Properties predicted by machine learning for real and hypothetical materials.

Ga₃In₄Mg (#123) by ML-r2SCAN meta-GGA => interband ε2 (0.75 eV) 106
Au₅LaSc₆ (#65) by ML-r2SCAN meta-GGA => mean interband ε2 from 800 to 2500 nm 34